Estimated by a model fitted to DFT

{"formula": "wurtzite GaN", "sg": "P63mc", "case": "As_N-Hf_Ga pair", "xc": "estimated HSE06", "remark": "shallow levels aren't counted", "energy of the +2/+1 transition above the valence band top [eV]": 0.04}
{"formula": "rock-salt MgO", "case": "B at a Mg site paired with a Be atom at an interstitial site", "xc": "surrogate HSE06", "remark": "shallow levels aren't counted", "ε(+1/0) above the valence band maximum [eV]": 5.91}
{"formula": "diamond cubic silicon", "sg": "Fd3̄m, #227", "case": "complex formed by Sb on a lattice site and vanadium at an interstitial site", "xc": "ML-predicted DFT-HSE06", "remark": "shallow levels aren't counted", "(0/+1) defect level above the top of the valence band [eV]": 0.95}
{"formula": "α-Al2O3", "case": "Sr on the Al sublattice in the first coordination shell of Zn substituting for Al", "xc": "ML-predicted HSE06", "remark": "shallow levels aren't counted", "+1/0 charge-state transition energy above the VBM [eV]": 0.76}
{"formula": "tetragonal GeO2", "case": "vacancy of O next to interstitial Mn", "xc": "ML-HSE06", "remark": "shallow levels aren't counted", "+4/+3 charge-state transition energy above the VBM [eV]": 1.11}
{"formula": "3C-SiC", "case": "B on C's site next to Bi on Si's site", "xc": "ML-estimated HSE06", "remark": "shallow levels aren't counted", "transition level for +1/0 relative to the VBM [eV]": 0.27}
{"formula": "InGaZnO4", "sg": "P2/m", "case": "Be_In-Li_Ga pair, an ordered alloy", "xc": "ML-HSE06", "remark": "shallow levels aren't counted", "energy of the +1/0 transition above the valence band top [eV]": 0.52}
{"formula": "anatase TiO2", "case": "Cu atom occupying a Ti site paired with a Na_Ti substitution", "xc": "ML-estimated HSE06", "remark": "shallow levels aren't counted", "0/-1 level relative to the VBM [eV]": 1.12}